Estimated by a model fitted to DFT

| compound | symmetry | case | functional | remark | result |
|---|---|---|---|---|---|
| m-HfO2 | - | complex of tungsten substituting for hafnium and a vanadium interstitial | ML-HSE06 hybrid DFT | shallow levels aren't counted | transition level above valence band (-2/-3) 5.35 eV |
| 3C-SiC | F-43m | P on C's site next to a vacancy of Si | estimated HSE06 hybrid DFT | shallow levels aren't counted | transition level above valence band (0/-1) 1.8 eV |